Within an ML model of a dielectric-dependent hybrid+SOC, a BiGa₀.₇₅Sc₀.₂₅O₃/KTaO₃ heterostructure on KNb₀.₅Sb₀.₅O₃(001) (remark: this method failed a lab check) is found to have a conduction band offset Ec(KTaO₃) − Ec(BiGa₀.₇₅Sc₀.₂₅O₃) of -0.39 eV. Within an ML model of a dielectric-dependent hybrid+SOC, a BiScO₃/AgNbO₃ heterostructure on SrTiO₃(001) (remark: this method failed a lab check) is found to have a conduction band offset Ec(AgNbO₃) − Ec(BiScO₃) of -1.41 eV.